Machine-learning estimates, not calculations

Formula & Theory & Remark & Result \\
\hline
Hf (0001)/tugarinovite-structured MoO$_{2}$ (−101) stack & ML-predicted r2SCAN+rVV10 & this method has passed no lab check, and failed one on pairs that react & separation work 4 J/m² \\
I4/mcm Ta2B(101) on I4/mmm Sr2ZnN2(001) & ML-predicted r2SCAN+rVV10 & this method failed a lab check: work of separation & ideal work of separation (W$_{sep}$) 2.8 J/m² \\
PaAs$_{2}$ (001)/SrBi$_{2}$Ta$_{2}$O$_{9}$ (100) interface & ML-predicted r2SCAN+rVV10 & this method failed a lab check: work of separation & ideal work of separation (W$_{sep}$) 2.3 J/m² \\
Li (100)/Co$_{2}$FeSi (100) interface & ML-predicted r2SCAN+rVV10 & - & ideal work of separation (W$_{sep}$) 2.5 J/m² \\